## Ir in Fm-3m, Ir migration by the interstitial mechanism, path: the easiest
ML-r²SCAN on a learned potential's paths results
migration barrier: 0.83 eV

## apatite-type Ba5Os3O15Cl, interstitial Os (Os_i) diffusion, ion charge: 1, path: the easiest
ML-HSE06 on a learned potential's paths results
migration barrier: 1.22 eV